Surrogate-model predictions

When the TiAl<sub>3</sub>(001) [I4/mmm]/HgIn(10-14) [R-3m] interface is calculated with ML-r²SCAN+rVV10, the separation work is 2.12 J/m².
When I4/mmm VNi3(101) on Fm-3m TaN(100) is calculated with ML-r²SCAN+rVV10, the separation work is 4.15 J/m².
When the LuRh<sub>2</sub>(111) [Fd-3m]/LaNi<sub>2</sub>(111) [Fd-3m] interface is calculated with ML-r²SCAN+rVV10, the separation work is 3.86 J/m².
We ran ML-r²SCAN+rVV10 on the ZrSi<sub>2</sub>(010) [Cmcm]/NiAs(10-10) [P6<sub>3</sub>/mmc] interface and found that its separation work is 2.76 J/m².
When the LaN(100) [Fm-3m]/InAs(100) [F-43m] interface is calculated with ML-r²SCAN+rVV10, the separation work is 1.08 J/m².
When P21/m TaS3(10-1) on Pm-3m FeCo(110) is calculated with ML-r²SCAN+rVV10, the separation work is 1.7 J/m².
We ran ML-r²SCAN+rVV10 on the NbGe<sub>2</sub>(0001) [P6<sub>2</sub>22]/K(111) [Im-3m] interface and found that its separation work is 0.89 J/m².
We ran ML-r²SCAN+rVV10 on the Nb<sub>3</sub>B<sub>4</sub>(001) [Immm]/TaNi<sub>2</sub>(110) [I4/mmm] interface and found that its separation work is 4.5 J/m².
When the CoSn<sub>2</sub>(110) [I4/mcm]/SrSe(100) [Fm-3m] interface is calculated with ML-r²SCAN+rVV10 (remark: this method failed a lab check: work of separation), the separation work is 0.69 J/m².
We ran ML-r²SCAN+rVV10 on the Zr<sub>2</sub>Si(001) [I4/mcm]/MoGe<sub>2</sub>(001) [Pnma] interface and found that its separation work is 3.98 J/m².
When the PrMg<sub>2</sub>(111) [Fd-3m]/CuAlTe<sub>2</sub>(103) [I-42d] interface is calculated with ML-r²SCAN+rVV10 (remark: this method failed a lab check: work of separation), the separation work is 1.81 J/m².
We ran ML-r²SCAN+rVV10 on the PrN(100) [Fm-3m]/HfO<sub>2</sub>(110) [Fm-3m] interface and found that its separation work is 1.34 J/m².
When the La(100) [Fm-3m]/NaF(100) [Fm-3m] interface is calculated with ML-r²SCAN+rVV10 (remark: this method failed a lab check: work of separation), the separation work is 0.47 J/m².
We ran ML-r²SCAN+rVV10 on the TiTe<sub>2</sub>(0001) [P-3m1]/Mn<sub>2</sub>Au(001) [I4/mmm] interface and found that its separation work is 1.43 J/m².
When the SrHfO<sub>3</sub>(101) [Pnma]/Ba<sub>2</sub>ZrO<sub>4</sub>(001) [I4/mmm] interface is calculated with ML-r²SCAN+rVV10, the separation work is 2.75 J/m².
When the HoTl(111) [Pm-3m]/Hf<sub>2</sub>Ge(112) [I4/mcm] interface is calculated with ML-r²SCAN+rVV10, the separation work is 3.02 J/m².
We ran ML-r²SCAN+rVV10 on the NbRh<sub>3</sub>(111) [Pm-3m]/PdTe<sub>2</sub>(0001) [P-3m1] interface and found that its separation work is 2.41 J/m².
We ran ML-r²SCAN+rVV10 on P6/mmm YSi2(10-11) on C2/c Pd5B2(201) and found that its separation work is 2.85 J/m².
When P-6m2 NbN(10-10) on P21 HfZrO4(001) [ferroelectric hafnia (100)] is calculated with ML-r²SCAN+rVV10 (remark: this method failed a lab check: work of separation), the separation work is 0.91 J/m².
We ran ML-r²SCAN+rVV10 on the LiO(11-20) [P6<sub>3</sub>/mmc]/AlP(110) [F-43m] interface and found that its separation work is 1.49 J/m².
We ran ML-r²SCAN+rVV10 on the YB<sub>2</sub>(10-11) [P6/mmm]/ZrSi<sub>2</sub>(001) [Cmcm] interface and found that its separation work is 2.06 J/m².
We ran ML-r²SCAN+rVV10 on the Al<sub>2</sub>O<sub>3</sub>(01-12) [R-3c]/IrF<sub>3</sub>(01-12) [R-3c] interface and found that its separation work is 1.91 J/m².
We ran ML-r²SCAN+rVV10 on Cmc21 Si2N2O(110) on R-3c IrF3(01-12) and found that its separation work is 2.26 J/m².
When the Mo<sub>3</sub>Ga(100) [Pm-3n]/ScNi<sub>2</sub>(100) [Fd-3m] interface is calculated with ML-r²SCAN+rVV10, the separation work is 5.05 J/m².